Estimated by a model fitted to DFT

compound, symmetry, case, method, result
4H-SiC, P63mc, Cu on C's site next to interstitial F, estimated hybrid DFT (HSE06), binding energy (positive if they attract) (between neutral defects) 2.72 eV
m-HfO2, -, hafnium-site titanium next to interstitial hydrogen, ML-predicted hybrid DFT (HSE06), binding energy (positive if they attract) (Ti_Hf(-1) + H_i(-1) → Ti_Hf–H_i(-2)) -0.1 eV
argutite (GeO2), -, interstitial cobalt next to interstitial nitrogen, estimated hybrid DFT (HSE06), binding energy (positive if they attract) (Co_i(+2) + N_i(+2) → Co_i–N_i(+4)) -0.79 eV